YPt$_5$Zr$_2$ (010) surface in #71 / ML-DFT (r2SCAN) / surface formation energy 1.56 J m⁻²
Ir$_7$Zn (331) surface in #225 / ML-DFT-PBEsol / surface formation energy 2.82 J m⁻²
WRh$_6$Pt (510) surface in #12 / ML-DFT (r2SCAN) / surface formation energy 2.35 J m⁻²
PO$_2$ (60-1) surface in #12 / ML-DFT (r2SCAN) / surface formation energy 0.09 J m⁻²
Ti5Si2 in C2/c, (11-3) surface / ML-DFT-PBEsol / surface formation energy 2.25 J m⁻²
CsAu$_4$ (113) surface in #69 / ML-DFT (r2SCAN) / surface formation energy 0.42 J m⁻²
TaMn$_2$O$_6$ (310) surface in #136 / ML-DFT (r2SCAN) / surface formation energy 1.05 J m⁻²
SnBi$_3$ (0001) surface in #166 / ML-r2SCAN+rVV10 / surface formation energy 0.38 J m⁻²
Pb2MgGeSe4 in Cm, (11-1) surface / ML-r2SCAN+rVV10 / surface formation energy 0.39 J m⁻²
Al2SnTe in Pna21, (100) surface / ML-DFT (r2SCAN) / surface formation energy 0.52 J m⁻²
Y$_2$Al$_3$Si (010) surface in #25 / ML-DFT (r2SCAN) / surface formation energy 1.37 J m⁻²
PaSc$_3$Ru$_4$ (001) surface in #53 / ML-DFT (r2SCAN) / surface formation energy 1.83 J m⁻²
Ba$_3$CaMg$_8$(PO$_4$)$_8$ (0001) surface in #147 / ML-DFT (r2SCAN) / surface formation energy 0.74 J m⁻²
GaSrBi (100) surface in #62 / ML-DFT (r2SCAN) / surface formation energy 0.50 J m⁻²
V4PbN4 in I4/m, (130) surface / ML-r2SCAN+rVV10 / surface formation energy 1.22 J m⁻²
LuScPd (001) surface in #141 / ML-DFT (r2SCAN) / surface formation energy 1.19 J m⁻²
LiB$_{12}$ (111) surface in #225 / ML-DFT (r2SCAN) / surface formation energy 2.05 J m⁻²
La6Ti3S14 in P3, (01-11) surface / ML-DFT (r2SCAN) / surface formation energy 0.62 J m⁻²
Be$_{11}$In$_2$Si$_{11}$As$_{24}$ (110) surface in #1 / ML-DFT (r2SCAN) / surface formation energy 0.92 J m⁻²
K2ThSeS2 in C2/m, (201) surface / ML-r2SCAN+rVV10 / surface formation energy 0.47 J m⁻²
CaBeSi$_2$C$_3$ (0001) surface in #194 / ML-DFT (r2SCAN) / surface formation energy 1.68 J m⁻²
CrFe$_{17}$Si$_2$ (20-21) surface in #164 / ML-DFT (r2SCAN) / surface formation energy 2.50 J m⁻²
Hf$_2$PtBe$_3$ (0001) surface in #194 / ML-r2SCAN+rVV10 / surface formation energy 2.45 J m⁻²
YIr$_2$Ge$_2$ (112) surface in #139 / ML-DFT (r2SCAN) / surface formation energy 1.41 J m⁻²